# Neural-network predictions for materials that may not exist

Within ML-r²SCAN+rVV10 with HSE06 band edges, a cubic Xe(111)/trigonal BaZnO$_{2}$(10-10) junction is found to have a valence-band offset (Xe minus BaZnO$_{2}$) of -2.5 eV.

V$_\text{P}$[0] in Sr$_{21}$B$_{6}$P$_{20}$ (space group #6) (P-rich) was studied in ML-DFT-r2SCAN, where its energy of formation equals 2.6 eV.

Y$_{5}$Ge$_{6}$ (021) (space group #63) was studied in ML-RPBE, where its RPBE-calculated oxygen adsorption energy ΔE_O* equals -1.5 eV.

AgCsSiTe$_{3}$ (space group #12) was studied in ML-r²SCAN+rVV10, where its estimated E$_{g}$ equals 1.0 eV.